crystal & space group & case & functional & remark & result \\
\hline
Ti2AlN on Ge(001) & - & - & ML-DFT (r2SCAN) & - & interfacial energy per unit area (γ_int) -0.3 J/m^2 \\
Zr10Sb7 & P-31m & - & ML-DFT (r2SCAN) & - & ω_p 2.3 eV \\
Fm-3m TaC(100) on R-3c MgCO3(10-14) & - & - & ML-r2SCAN+rVV10 with HSE06 band edges & this method failed a lab check & Schottky barrier to the conduction band 1.8 eV \\
Mg2GaPO6 & C2/c & - & ML-hybrid DFT (HSE06) & - & estimated bandgap 5.4 eV \\
KCuS2 & P61, No. 169 & V_Cu^0, Cu-rich growth conditions & ML-DFT (r2SCAN) & - & defect formation energy 1.1 eV \\
Na3SmO3 & C2/m & - & an ML model of an optimally tuned hybrid & 4f levels left out & estimated bandgap 5.3 eV \\
amorphous Hf68H32 (at.%, ρ = 2.583 g/cm³) & - & - & ML-r2SCAN+rVV10 & a learned potential made the glass & elastic modulus 136 GPa \\
Mg8Ga8SbO8P7 & P1, No. 1 & - & ML-DFT (r2SCAN) & - & formation enthalpy -1.5 eV per atom \\
Y4Mg3Ti3Mn18Al18 & Immm, No. 71 & - & ML-DFT (r2SCAN) & - & elastic shear modulus 69 GPa \\
amorphous (La2O3)0.451(Al2O3)0.319(SiO2)0.23 & - & - & ML-r2SCAN+rVV10 & a learned potential made the glass & E_form -3.5 eV per atom \\
6H-SiC(000-1)–Ti3Cu4 interface & - & - & ML-DFT (r2SCAN) & - & interfacial energy per unit area (γ_int) 1.0 J/m^2 \\
film of Cu(001) on Ni2Si(210) (Co2Si structure) & - & - & ML-r2SCAN+rVV10 & this method failed a lab check & work of separation W_sep 3.4 J/m^2 \\
Ba7P3N (1 1 2) surface & Cmcm, No. 63 & - & ML-r2SCAN+rVV10 & - & surface energy 0.4 J/m^2 \\
film of TiN(001) on N-ended Ti3AlN(111) (antiperovskite structure) & - & - & ML-r2SCAN+rVV10 & this method failed a lab check & work of separation W_sep 2.2 J/m^2 \\
TaOI2 (1 0 -1) surface & C2/m, No. 12 & - & ML-DFT (r2SCAN) & - & surface energy 0.1 J/m^2 \\
Zr8Sc7Mn2HgRu14 (1 0 -1) surface & P21/m, No. 11 & - & an ML model of the study of adsorption in HSE06 (starting from r2SCAN's structures) & - & ΔE_H* (HSE06) -1.2 eV \\
amorphous SiO2–Ta2O5–Al2O3 (92.5 mol% SiO2, 3.8 mol% Ta2O5, 3.8 mol% Al2O3) & - & - & ML-hybrid DFT (HSE06) & a learned potential made the glass & estimated bandgap energy with band tails included 5.6 eV \\
La6NTe5 & C2/m & (100) surface & an ML model of the study of adsorption in HSE06+D4 (starting from r2SCAN's structures) & - & H2O adsorption energy (HSE06+D4) -0.9 eV \\
antifluorite Na2Te(110)/tetragonal CdSnAs2(110) interface & - & - & ML-r2SCAN+rVV10 with HSE06 band edges & - & ΔE_v (film relative to the substrate) -1.0 eV \\
GaSb/GaSb0.8125As0.1875 grown on InAs(110) & - & - & ML-HSE06 + spin-orbit coupling & this method failed a lab check & ΔE_v (first layer relative to the second layer) 0.1 eV \\
AlGaSb2(001)–ScNi2Ga interface & - & - & ML-r2SCAN with HSE06 band edges & this method failed a lab check & Schottky barrier to the conduction band 0.2 eV \\
film of Sn(100) on ZrO2-ended BaZrO3(001) (cubic perovskite structure) & - & - & ML-r2SCAN+rVV10 & this method failed a lab check & work of separation W_sep 0.7 J/m^2 \\
GaAs0.5Sb0.5/Si0.96875Sn0.03125 on GaAs(110) & - & - & ML-HSE06 + spin-orbit coupling & this method failed a lab check & ΔE_v (first layer relative to the second layer) 0.6 eV \\
CrS2 (2L) & - & - & ML-r2SCAN+rVV10 & this method failed a lab check & ideal work of separation 0.39 J/m^2 \\